Neural-network predictions for known or invented materials (not first-principles results).

* ZrU3Se3NO19 [P21/m]: ML-r2SCAN meta-GGA static dielectric constant ε0 9.8
* tetragonal Cd3 Mg1 Te4 [P4̄m2]: ML-r2SCAN and r2SCAN+rVV10 static dielectric constant ε0 9.4
* cubic Lu2 O4 Zn1 [Fd3̄m]: ML-r2SCAN+U and HSE06 static dielectric constant ε0 14.9
* rhombohedral Ni4 O8 Zn1 [R3̄m]: ML-r2SCAN+U, with HSE06's ε∞ static dielectric constant ε0 11.2
* monoclinic Ag1 C2 O2 [P2₁/c]: ML-HSE06 hybrid DFT static dielectric constant ε0 7.4
* orthorhombic Mn1 O4 Si1 Zn1 [Pnma]: ML-HSE06 hybrid DFT static dielectric constant ε0 10.3
* CdZnS2 [P3m1]: ML-HSE06 hybrid DFT static dielectric constant ε0 8.6
* triclinic C₂H₇K₂NO₁₃V₂ [P1̄]: ML-r2SCAN+U and HSE06 static dielectric constant ε0 5.96
* orthorhombic Al1 K2 Na1 P2 [Ibam]: ML-r2SCAN meta-GGA static dielectric constant ε0 9.9
* triclinic C₁₆H₁₆N₂O₃ [P1̄]: ML-r2SCAN meta-GGA static dielectric constant ε0 4.15
* cubic O12 P5 Sc3 [I4̄3m]: ML-r2SCAN meta-GGA static dielectric constant ε0 12.1
* monoclinic O6 W1 Y2 [C2/c]: ML-r2SCAN+U+rVV10 static dielectric constant ε0 17.7
* orthorhombic Ge3 Si1 [Pmma]: ML-r2SCAN meta-GGA static dielectric constant ε0 14.4
* tetragonal Be1 Mn3 O7 [I4/m]: ML-r2SCANh static dielectric constant ε0 12.8
* tetragonal Ag1 Cl1 O4 Pb4 [P4/n]: ML-r2SCAN and r2SCAN+rVV10 static dielectric constant ε0 12.5
* Sc2Se2Te [C2/m]: ML-r2SCAN meta-GGA static dielectric constant ε0 22.9
* monoclinic Ba1 O9 Sn4 [P2₁/m]: ML-r2SCAN meta-GGA static dielectric constant ε0 12.4
* monoclinic F12 Ga2 Mo5 O6 V3 [P2₁/c]: ML-r2SCAN+U and HSE06 static dielectric constant ε0 7.7
* cubic Hg1 Lu2 O4 [Fd3̄m]: ML-r2SCAN meta-GGA static dielectric constant ε0 19.3
* monoclinic Fe1 O7 Ra2 Si2 [C2/c]: ML-r2SCAN and HSE06 static dielectric constant ε0 9.8
* cubic Ca7 O8 Pb1 [Fm3̄m]: ML-r2SCANh static dielectric constant ε0 20.8
* orthorhombic Mn2 O8 Sr1 [Fddd]: ML-r2SCAN and HSE06 static dielectric constant ε0 9.7
* trigonal Ag1 Au1 F6 [P312]: ML-r2SCAN meta-GGA static dielectric constant ε0 12.4
* AlF3 [Fd-3m]: ML-r2SCAN meta-GGA static dielectric constant ε0 4.16